- melt-quenched amorphous titanium-silicon-phosphorus (63 at.% Ti, 32 at.% Si and 5 at.% P): ML-r2SCAN meta-GGA (remark: a learned potential made the glass) formation energy -0.6 eV/atom
- glassy aluminum-germanium-selenium-sulfur (15 at.% Al, 13 at.% Ge, 37 at.% Se and 35 at.% S): ML-r2SCAN+rVV10 (remark: a learned potential made the glass) formation energy -0.4 eV/atom
- amorphous Ga51In6Te43: ML-r2SCAN+rVV10 (remark: a learned potential made the glass) formation energy -0.2 eV/atom
- amorphous Hf96Al4 oxynitride with 26% N: ML-r2SCAN+rVV10 (remark: a learned potential made the glass) formation energy -3.2 eV/atom